Estimates, from a fitted model

compound | ML-estimated elastic modulus [GPa]
Mn3AlN = 215
Ti0.39Ni1.61 = 233
P63/mmc SrCuPd0.96Ni0.04 = 74
P4/nmm YFePO = 155
P0.9Kr0.1 = 38.1
HfCu6Ge6 = 156
CoCu = 164
HfMo2O6 = 246
Ti6AlGeC4 = 311
Ca0.06Mg2.94TeO6 = 203
TiZrHfN = 207
Ta0.33Ru0.3375Fe0.1125Al0.22 = 292
Ag3Ge4 = 69
Ti5.024Si2.504Al0.1416V0.3304 = 227
Ba0.87Sr0.13TiO3 = 190
Ti2Fe0.6Ga0.4Ru = 198
CdZrPd2Sb2 = 94
Na2SiTeSe2 = 26.3
Rb2NaFeO3 = 48.1
Y0.2Sc1.8Si2O7 = 209
Nb4Co4Ge7 = 252
Sr3Co(CN)3 = 68
HfTiWC3 = 480
NAsAl2O8 = 53